Machine-learning estimates, not calculations

At the ML-predicted HSE06 level, one N atom in an interstitial position in the first coordination shell of one F atom in place of a host Si atom in 4H-SiC shows a binding energy (positive if they attract) (between neutral defects) of 3.8 eV.